Surrogate-model predictions

compound & space group & case & theory & result \\
\hline
monoclinic ZrO$_{2}$ & - & Al$_\text{Zr}$–Si$_\text{Zr}$ center & estimated HSE06 & binding energy E$_{b}$ for (Al$_\text{Zr}$-Si$_\text{Zr}$)$^{2+}$ formed from Al$_\text{Zr}^{+}$ + Si$_\text{Zr}^{+}$ (isolated defects minus complex) 0.7 eV \\
wurtzite AlN & P6$_{3}$mc & Ti$_\text{Al}$–Fe$_\text{i}$ center & ML-predicted HSE06 & binding energy E$_{b}$ for (Ti$_\text{Al}$-Fe$_\text{i}$)$^{-}$ formed from Ti$_\text{Al}^{-}$ + Fe$_\text{i}^{0}$ (isolated defects minus complex) 0.85 eV \\
2H-WSe2 & P63/mmc & As on W's site next to interstitial N & surrogate HSE06 & binding energy E$_{b}$ for neutral defects (isolated defects minus complex) 1.27 eV \\
zinc-blende CdTe & F-43m & W on Cd's site next to Zr on Cd's site & ML-predicted HSE06 & binding energy E$_{b}$ for (W$_\text{Cd}$-Zr$_\text{Cd}$)$^{4+}$ formed from W$_\text{Cd}^{2+}$ + Zr$_\text{Cd}^{2+}$ (isolated defects minus complex) -0.9 eV \\
zinc-blende GaAs & F$\bar{4}$3m & W$_\text{Ga}$–Cu$_\text{i}$ center & estimated HSE06 & binding energy E$_{b}$ for (W$_\text{Ga}$-Cu$_\text{i}$)$^{2+}$ formed from W$_\text{Ga}^{+}$ + Cu$_\text{i}^{+}$ (isolated defects minus complex) 0.13 eV \\
MgO & Fm-3m & interstitial C next to interstitial N & ML-HSE06 & binding energy E$_{b}$ for (C$_\text{i}$-N$_\text{i}$)$^{5+}$ formed from C$_\text{i}^{4+}$ + N$_\text{i}^{+}$ (isolated defects minus complex) -0.81 eV \\
zinc-blende GaP & F$\bar{4}$3m & W$_\text{Ga}$–Zr$_\text{Ga}$ center & ML-predicted HSE06 & binding energy E$_{b}$ for (W$_\text{Ga}$-Zr$_\text{Ga}$)$^{0}$ formed from W$_\text{Ga}^{0}$ + Zr$_\text{Ga}^{0}$ (isolated defects minus complex) 0.64 eV \\
orthorhombic HfO$_{2}$ & Pca2$_{1}$ & Be$_\text{Hf}$–Si$_\text{Hf}$ center & ML-HSE06 & binding energy E$_{b}$ for Fermi level at the conduction band minimum (isolated defects minus complex) 0.1 eV \\
bixbyite In2O3 & Ia-3 & Se on O's site next to interstitial H & ML-predicted HSE06 & binding energy E$_{b}$ for Fermi level at the conduction band minimum (isolated defects minus complex) 0.13 eV \\
rhombohedral AlLaO$_{3}$ & R$\bar{3}$c & Li$_\text{Al}$–Al$_\text{i}$ center & ML-estimated HSE06 & binding energy E$_{b}$ for neutral defects (isolated defects minus complex) 9.61 eV \\
β-Ga$_{2}$O$_{3}$ & C2/m & Mo$_\text{Ga}$–Mo$_\text{Ga}$ center & ML-HSE06 & binding energy E$_{b}$ for (Mo$_\text{Ga}$-Mo$_\text{Ga}$)$^{+}$ formed from Mo$_\text{Ga}^{0}$ + Mo$_\text{Ga}^{+}$ (isolated defects minus complex) 0.12 eV \\
molybdenite (MoS$_{2}$) & P6$_{3}$/mmc & Ga$_\text{Mo}$–H$_\text{i}$ center & ML-HSE06 & binding energy E$_{b}$ for Fermi level in the middle of the gap (isolated defects minus complex) 1.37 eV \\
θ-Al$_{2}$O$_{3}$ & - & C$_\text{O}$–Na$_\text{i}$ center & ML-estimated HSE06 & binding energy E$_{b}$ for neutral defects (isolated defects minus complex) 3.71 eV \\
monoclinic ZnGaInO$_{4}$ & P2/m & Ba$_\text{Zn}$–Y$_\text{Ga}$ center, an ordered alloy & ML-estimated HSE06 & binding energy E$_{b}$ for Fermi level at the valence band maximum (isolated defects minus complex) 0.1 eV \\
rutile GeO$_{2}$ & P4$_{2}$/mnm & Ti$_\text{Ge}$–V$_\text{Ge}$ center & estimated HSE06 & binding energy E$_{b}$ for Fermi level at the valence band maximum (isolated defects minus complex) 0.38 eV \\
3C-SiC & - & Cl$_\text{C}$–Na$_\text{i}$ center & estimated HSE06 & binding energy E$_{b}$ for (Cl$_\text{C}$-Na$_\text{i}$)$^{4+}$ formed from Cl$_\text{C}^{3+}$ + Na$_\text{i}^{+}$ (isolated defects minus complex) -1.38 eV \\